crystal & space group & theory & remark & result \\
\hline
Ba$_2$CdTeSe$_2$(100) & Cmc2$_1$ & ML-r2SCAN+rVV10 & - & E$_{surf}$ 0.5 J/m² \\
Ca$_3$Ta$_2$O$_8$ & C2/c & ML-r2SCAN meta-GGA & without LO-TO splitting & maximum zone-center phonon frequency (no LO-TO splitting) 812 cm-1 \\
Sc$_2$Si$_4$SnP & R$\bar{3}$m & ML-r2SCAN meta-GGA & - & formation enthalpy -0.4 eV per atom \\
a-As$_{0.58}$Se$_{0.33}$Ge$_{0.09}$ & - & ML-r2SCAN+D3 & a learned potential made the glass & form. energy 0.0 eV per atom \\
Ga$_{31}$SbO$_{48}$ & P1 & ML-r2SCAN meta-GGA & without LO-TO splitting & maximum zone-center phonon frequency (no LO-TO splitting) 752 cm-1 \\
Al$_5$As$_3$S$_3$(010) & Pna2$_1$ & ML-r2SCAN+rVV10 & - & ionization potential 6.2 eV \\
monolayer h-BN on Mg(0001) & - & ML-r2SCAN+rVV10 with HSE06 band edges & this method failed a lab check & barrier height Φ$_{Bn}$ 2.5 eV \\
fluorite-type PbF$_2$(111)–Be(0001) interface & - & ML-r2SCAN+rVV10 & this method failed a lab check & W$_{sep}$ 0.7 J/m² \\
La$_5$RhSe$_4$(110) & I4/m & ML-r2SCAN meta-GGA & - & workfunction 2.6 eV \\
Tl$_2$NpSnAs$_4$ & P2/m & ML-HSE06 hybrid DFT & - & estimated energy gap 0.0 eV \\
P63/mmc Hf(0001) on P63/mmc Zr3Al3C5(0001) & - & ML-r2SCAN+rVV10 & this method failed a lab check & W$_{sep}$ 3.4 J/m² \\
Tb$_2$Pt$_2$Ga(201) & P4/mbm & ML-RPBE & - & carbon adsorption energy calculated with the RPBE functional 3.0 eV \\